{"formula": "Bi2CO4S", "sg": "P2_1/c", "xc": "ML-r²SCAN+rVV10, without spin-orbit coupling, over all directions", "mean electron mass [m_e]": 0.6}
{"formula": "Tl(H2)(SH)", "sg": "Pmc21", "xc": "ML-r²SCAN+rVV10", "mean electron mass [m_e]": 0.5}